Machine-learning estimates, not calculations

[surrogate r2SCAN+rVV10] Pt₃Si (110)/hexagonal GaN (0001)A stack (remark: this method failed a lab check: work of separation): work of separation (WoS) = 3.2 J/m²
[surrogate r2SCAN+rVV10] PmPo (100)/V₃B₂ (100) stack: work of separation (WoS) = 2.4 J/m²
[surrogate r2SCAN+rVV10] In(101) on MoSi2(101) (molybdenum disilicide structure) (remark: this method has passed no lab check, and failed one on pairs that react): interfacial cleavage energy = 1.7 J/m²
[surrogate r2SCAN+rVV10] Au (111)/Ho₂O₂Se (011̄1) stack (remark: this method failed a lab check: work of separation): work of separation (WoS) = 0.9 J/m²
[surrogate r2SCAN+rVV10] Ni₂Si (100)/Sr₃SiO₅ (100) stack (remark: this method failed a lab check: work of separation): work of separation (WoS) = 1.2 J/m²
[surrogate r2SCAN+rVV10] ZnAs₂ (100)/ZnSb (100) stack: work of separation (WoS) = 0.7 J/m²
[surrogate r2SCAN+rVV10] TaON (100)/Xe (111) stack: work of separation (WoS) = 0.3 J/m²
[surrogate r2SCAN+rVV10] K₃OI (100)/Ba₃GeO (010) stack: work of separation (WoS) = 0.9 J/m²
[surrogate r2SCAN+rVV10] YRh₂ (100)/GdTaO₄ (001) stack (remark: this method failed a lab check: work of separation): work of separation (WoS) = 2 J/m²
[surrogate r2SCAN+rVV10] cubic CdS (100)/KErS₂ (101̄4) stack: work of separation (WoS) = 0.8 J/m²
[surrogate r2SCAN+rVV10] P63/mmc Zn(0001) on Fd-3m Ge(110) (remark: this method failed a lab check: work of separation): work of separation (WoS) = 1.3 J/m²
[surrogate r2SCAN+rVV10] Ti₂GaN (0001)/TaGe₂ (0001) stack: work of separation (WoS) = 5.5 J/m²
[surrogate r2SCAN+rVV10] Ag₂GeS₃ (100)/ScVO₄ (100) stack: work of separation (WoS) = 0.4 J/m²
[surrogate r2SCAN+rVV10] ZrRh₃ (111)/AlInN₂ (010) [wurtzite (10-10)] stack (remark: this method failed a lab check: work of separation): work of separation (WoS) = 2.9 J/m²
[surrogate r2SCAN+rVV10] Fm-3m ZrC(100) on I4/mcm Nb5Ge3(110): work of separation (WoS) = 2.9 J/m²
[surrogate r2SCAN+rVV10] FeB (110)/SrMg (100) stack: work of separation (WoS) = 2.4 J/m²
[surrogate r2SCAN+rVV10] TaNi₃ (010)/SiC (110) (F4̄3m) stack (remark: this method failed a lab check: work of separation): work of separation (WoS) = 4.2 J/m²
[surrogate r2SCAN+rVV10] SrSn (001)/BaCO₃ (001) stack (remark: this method failed a lab check: work of separation): work of separation (WoS) = 0.8 J/m²
[surrogate r2SCAN+rVV10] LaSn₃ (111)/BaMoO₃ (111) stack: work of separation (WoS) = 2.1 J/m²
[surrogate r2SCAN+rVV10] BaAg₂ (112)/Y₂C (0001) stack: work of separation (WoS) = 1.6 J/m²
[surrogate r2SCAN+rVV10] BeF₂ (101̄0)/Cs₂P₃ (001) stack: work of separation (WoS) = 0.6 J/m²
[surrogate r2SCAN+rVV10] P4/mmm MnIr(110) on Pnma Pt3Ge2(100): work of separation (WoS) = 3.9 J/m²
[surrogate r2SCAN+rVV10] BiPO₄ (101̄0)/LuNbO₄ (110) stack: work of separation (WoS) = 1.2 J/m²
[surrogate r2SCAN+rVV10] P63/mmc Ti2AlN(0001) on Fm-3m NiSi2(111): work of separation (WoS) = 4.2 J/m²
[surrogate r2SCAN+rVV10] I-42d CuGaSe2(110) on Pm-3m SrTiO3(110): work of separation (WoS) = 1 J/m²
[surrogate r2SCAN+rVV10] TiN (100)/BaNbO₃ (111) stack: work of separation (WoS) = 2 J/m²
[surrogate r2SCAN+rVV10] Fm-3m Li2Se(110) on P-62m NaO(10-10): work of separation (WoS) = 1.3 J/m²
[surrogate r2SCAN+rVV10] I4/mcm Co2B(101) on Fd-3m YNi2(100): work of separation (WoS) = 3.9 J/m²
[surrogate r2SCAN+rVV10] Ti₃AlN (111)/CaPdF₆ (011̄2) stack (remark: this method failed a lab check: work of separation): work of separation (WoS) = 6.3 J/m²
[surrogate r2SCAN+rVV10] HfIr₃ (110)/NdS₂ (100) stack (remark: this method failed a lab check: work of separation): work of separation (WoS) = 2.5 J/m²
[surrogate r2SCAN+rVV10] CoAl (100)/Pd (110) stack: work of separation (WoS) = 4.8 J/m²
[surrogate r2SCAN+rVV10] P63/mmc Ta4AlC3(0001) on P21/c Pd7Se2(001): work of separation (WoS) = 4.1 J/m²